Learned estimates of DFT results for known or invented materials:

We ran ML-HSE06+SOC on the Zn$_{0.625}$Mg$_{0.375}$S$_{0.9375}$Te$_{0.0625}$/In$_{0.125}$Al$_{0.125}$Ga$_{0.75}$P heterojunction, coherently strained to (001)-oriented GaAs (remark: this method failed a lab check) and found that its VBM of Zn$_{0.625}$Mg$_{0.375}$S$_{0.9375}$Te$_{0.0625}$ relative to In$_{0.125}$Al$_{0.125}$Ga$_{0.75}$P is -0.93 eV. When GaAs/In0.0625Al0.9375P on AlP(001) is calculated with ML-HSE06+SOC (remark: this method failed a lab check), the VBM of GaAs relative to In$_{0.0625}$Al$_{0.9375}$P is 1.24 eV. When In0.6875Ga0.3125As/In0.125Al0.875As on Ge(110) is calculated with ML-HSE06+SOC (remark: this method failed a lab check), the VBM of In$_{0.6875}$Ga$_{0.3125}$As relative to In$_{0.125}$Al$_{0.875}$As is 0.70 eV. When the Al$_{0.5}$In$_{0.5}$Sb/In$_{0.1875}$Al$_{0.6875}$Ga$_{0.125}$Sb heterojunction, coherently strained to (001)-oriented InAs is calculated with ML-HSE06+SOC (remark: this method failed a lab check), the VBM of In$_{0.5}$Al$_{0.5}$Sb relative to In$_{0.1875}$Al$_{0.6875}$Ga$_{0.125}$Sb is 0.16 eV. When Cd0.5625Mg0.4375S/ZnSe0.75Te0.25 on GaAs(110) is calculated with ML-HSE06+SOC (remark: this method failed a lab check), the VBM of Cd$_{0.5625}$Mg$_{0.4375}$S relative to ZnSe$_{0.75}$Te$_{0.25}$ is -1.37 eV. When the GaSb$_{0.9375}$As$_{0.0625}$/Ga$_{0.125}$In$_{0.875}$P heterojunction, coherently strained to (001)-oriented AlAs$_{0.125}$Sb$_{0.875}$ is calculated with ML-HSE06+SOC (remark: this method failed a lab check), the VBM of GaAs$_{0.0625}$Sb$_{0.9375}$ relative to In$_{0.875}$Ga$_{0.125}$P is 0.74 eV. We ran ML-HSE06+SOC on Si0.5625Ge0.4375/Si0.75Ge0.25 on Si(110) (remark: this method failed a lab check) and found that its VBM of Si$_{0.5625}$Ge$_{0.4375}$ relative to Si$_{0.75}$Ge$_{0.25}$ is 0.20 eV. When the Cd$_{0.8125}$Hg$_{0.1875}$S/In$_{0.375}$Al$_{0.4375}$Ga$_{0.1875}$P heterojunction, coherently strained to (001)-oriented InP is calculated with ML-HSE06+SOC (remark: this method failed a lab check), the VBM of Hg$_{0.1875}$Cd$_{0.8125}$S relative to In$_{0.375}$Al$_{0.4375}$Ga$_{0.1875}$P is -0.74 eV.